Surrogate-model predictions

- Pn-3m Cu2O(110) on R-3c LaAlO3(10-14): estimated r2SCAN+rVV10 ideal work of separation (W_sep) 1.28 J/m^2
- PdSi (111) [Pnma]/Ti2GaC (0001) [P63/mmc]: estimated r2SCAN+rVV10 ideal work of separation (W_sep) 4.49 J/m^2
- YSi (001) [Cmcm]/HfB2 (11-20) [P6/mmm]: estimated r2SCAN+rVV10 ideal work of separation (W_sep) 2.64 J/m^2
- Pm-3m Ti3AlN(100) on Im-3m Fe(100): estimated r2SCAN+rVV10 ideal work of separation (W_sep) 5.44 J/m^2
- HfS2 (0001) [P-3m1]/BaSnF6 (11-20) [R-3]: estimated r2SCAN+rVV10 ideal work of separation (W_sep) 0.23 J/m^2
- RuO2 (110) [P42/mnm]/PtSe2 (0001) [P-3m1]: estimated r2SCAN+rVV10 ideal work of separation (W_sep) 0.64 J/m^2
- Au (001)/TiO2 (101) (anatase structure): estimated r2SCAN+rVV10 (remark: this method failed a lab check: a work of adhesion's change between two substrates) separation work 0.55 J/m^2
- LaSb (100) [Fm-3m]/Ta2B (101) [I4/mcm]: estimated r2SCAN+rVV10 ideal work of separation (W_sep) 2.28 J/m^2
- Pm-3m MgAg(110) on C2/c SrGa4O7(001): estimated r2SCAN+rVV10 (remark: this method failed a lab check: work of separation) ideal work of separation (W_sep) 1.71 J/m^2
- VN (100) [Fm-3m]/HfTe2 (0001) [P-3m1]: estimated r2SCAN+rVV10 ideal work of separation (W_sep) 0.7 J/m^2
- ZrSi2 (010) [Cmcm]/CaS (100) [Fm-3m]: estimated r2SCAN+rVV10 (remark: this method failed a lab check: work of separation) ideal work of separation (W_sep) 1.05 J/m^2
- Y5Ge3 (10-10) [P63/mcm]/Hf3AlN (010) [Cmcm]: estimated r2SCAN+rVV10 ideal work of separation (W_sep) 3.27 J/m^2
- Zr3AlN (001) [Cmcm]/TiSb2 (101) [I4/mcm]: estimated r2SCAN+rVV10 ideal work of separation (W_sep) 2.33 J/m^2
- Ru (0001) [P63/mmc]/TiAl (110) [P4/mmm]: estimated r2SCAN+rVV10 ideal work of separation (W_sep) 4.71 J/m^2
- Ni3Sn4 (100) [C2/m]/K3OI (100) [Pm-3m]: estimated r2SCAN+rVV10 (remark: this method failed a lab check: work of separation) ideal work of separation (W_sep) 1.69 J/m^2
- Fm-3m ScSb(100) on R-3m RbErS2(0001): estimated r2SCAN+rVV10 (remark: this method failed a lab check: work of separation) ideal work of separation (W_sep) 0.24 J/m^2
- LaRu2 (110) [Fd-3m]/TaN (10-11) [P-62m]: estimated r2SCAN+rVV10 ideal work of separation (W_sep) 3.62 J/m^2
- Fm-3m Co2MnGa(100) on Fm-3m HfC(100): estimated r2SCAN+rVV10 ideal work of separation (W_sep) 3.35 J/m^2
- InOF (101) [Fddd]/PrOI (001) [P4/nmm]: estimated r2SCAN+rVV10 ideal work of separation (W_sep) 0.36 J/m^2
- I4/mmm ZrH2(101) on Pm-3m YAg(100): estimated r2SCAN+rVV10 ideal work of separation (W_sep) 2.12 J/m^2
- ZrTe3 (001) [P21/m]/TiW (100) [Fd-3m] [bcc (100)]: estimated r2SCAN+rVV10 ideal work of separation (W_sep) 2.33 J/m^2
- Fm-3m TbTe(100) on I41/amd Sn(100): estimated r2SCAN+rVV10 ideal work of separation (W_sep) 0.93 J/m^2
- Pd(001) on TiSi2(001) (C49 structure): estimated r2SCAN+rVV10 (remark: this method has passed no lab check, and failed one on pairs that react) separation work 4.7 J/m^2
- Ti3SiC2 (0001) [P63/mmc]/K3AuO (110) [Pm-3m]: estimated r2SCAN+rVV10 (remark: this method failed a lab check: work of separation) ideal work of separation (W_sep) 0.74 J/m^2